Machine-learning estimates, not calculations

tetragonal Ti4O5(100) on a hexagonal TaB2(10-12) substrate by ML-r²SCAN+rVV10 -> work of separation per unit area 3.4 J/m^2
pyrite-type PdAs2(111) on a fcc Rh(100) substrate by ML-r²SCAN+rVV10 -> work of separation per unit area 3.93 J/m^2
tetragonal TiAl(101) on a hexagonal Ru(10-10) substrate by ML-r²SCAN+rVV10 -> work of separation per unit area 5.17 J/m^2
P4/mbm Nb3B2(100) on I4/mmm WSi2(001) by ML-r²SCAN+rVV10 -> work of separation per unit area 4.74 J/m^2
bcc Li(100) on a cubic LuMg(111) substrate by ML-r²SCAN+rVV10 -> work of separation per unit area 1.47 J/m^2
hexagonal Tm(10-11) on a rhombohedral Ni3C(10-14) substrate by ML-r²SCAN+rVV10 -> work of separation per unit area 4.43 J/m^2
Pm-3m RuAl(110) on I4/mmm XeF2(101) by ML-r²SCAN+rVV10 (remark: this method failed a lab check: work of separation) -> work of separation per unit area 2.75 J/m^2
Al(111) on TiSi2(001) (C54 structure) by ML-r²SCAN+rVV10 (remark: this method has passed no lab check, and failed one on pairs that react) -> interface separation energy 2.4 J/m^2
orthorhombic Ge2ON2(100) on a trigonal BaZnO2(0001) substrate by ML-r²SCAN+rVV10 -> work of separation per unit area 2.13 J/m^2
orthorhombic SiS2(100) on an orthorhombic Si2N2O(100) substrate by ML-r²SCAN+rVV10 -> work of separation per unit area 1.07 J/m^2
cubic CoSi2(110) on a rhombohedral LaAlO3(10-14) substrate by ML-r²SCAN+rVV10 (remark: this method failed a lab check: work of separation) -> work of separation per unit area 1.71 J/m^2
hcp Os(0001) on a tetragonal BaHI(001) substrate by ML-r²SCAN+rVV10 (remark: this method failed a lab check: work of separation) -> work of separation per unit area 0.63 J/m^2
hexagonal Cr2AlC(0001) on a β-PbF2(111) substrate by ML-r²SCAN+rVV10 (remark: this method failed a lab check: work of separation) -> work of separation per unit area 1.33 J/m^2
cubic Co2MnSi(111) on a monoclinic As2Te3(100) substrate by ML-r²SCAN+rVV10 (remark: this method failed a lab check: work of separation) -> work of separation per unit area 2.97 J/m^2
tetragonal Y2BiO2(101) on a cubic PbTe(110) substrate by ML-r²SCAN+rVV10 (remark: this method failed a lab check: work of separation) -> work of separation per unit area 0.74 J/m^2
CsCl-type SmRh(111) on a B2 HoRh(100) substrate by ML-r²SCAN+rVV10 -> work of separation per unit area 3.84 J/m^2
cubic PrB6(111) on a C40 TaGe2(0001) substrate by ML-r²SCAN+rVV10 -> work of separation per unit area 2.26 J/m^2
tetragonal CoSn2(100) on a γ′-Cu3Al(001) substrate by ML-r²SCAN+rVV10 -> work of separation per unit area 2.04 J/m^2
cubic TiRu(110) on a MAX-phase Ti2AlN(10-10) substrate by ML-r²SCAN+rVV10 -> work of separation per unit area 2.77 J/m^2
D022 NbGa3(101) on a C49 ZrSi2(001) substrate by ML-r²SCAN+rVV10 -> work of separation per unit area 2.92 J/m^2
antifluorite Li2O(111) on a trigonal ZrSe2(0001) substrate by ML-r²SCAN+rVV10 -> work of separation per unit area 0.35 J/m^2
rhombohedral Bi(0001) on a hexagonal CaIn2P2(10-12) substrate by ML-r²SCAN+rVV10 (remark: this method failed a lab check: work of separation) -> work of separation per unit area 0.64 J/m^2
cubic InP(100) on a half-Heusler VFeSb(110) substrate by ML-r²SCAN+rVV10 -> work of separation per unit area 2.58 J/m^2
Sr(001) on TaB(111) (CrB structure) by ML-r²SCAN+rVV10 (remark: this method has passed no lab check, and failed one on pairs that react) -> interface separation energy 1.84 J/m^2
InSe(0001) [P6_3/mmc] on a chalcopyrite CaGeN2(100) substrate by ML-r²SCAN+rVV10 -> work of separation per unit area 0.48 J/m^2
Fd-3m LaMg2(100) on Fm-3m NbC(100) by ML-r²SCAN+rVV10 -> work of separation per unit area 2.08 J/m^2
bcc Ra(110) on a fcc Au(100) substrate by ML-r²SCAN+rVV10 -> work of separation per unit area 2.09 J/m^2
Li(110) in contact with MnP-type PdSi(011) by ML-r²SCAN+rVV10 (remark: this method has passed no lab check, and failed one on pairs that react) -> interface separation energy 2.32 J/m^2
cubic Mo3Ge(100) on a cubic HfN(100) substrate by ML-r²SCAN+rVV10 -> work of separation per unit area 2.98 J/m^2
hcp Er(10-10) on a hcp Tl(10-10) substrate by ML-r²SCAN+rVV10 -> work of separation per unit area 2.09 J/m^2
orthorhombic ScSi(111) on a MAX-phase V2GaC(0001) substrate by ML-r²SCAN+rVV10 -> work of separation per unit area 3.73 J/m^2
marcasite-type NiSb2(010) on a delafossite PtCoO2(0001) substrate by ML-r²SCAN+rVV10 -> work of separation per unit area 3.47 J/m^2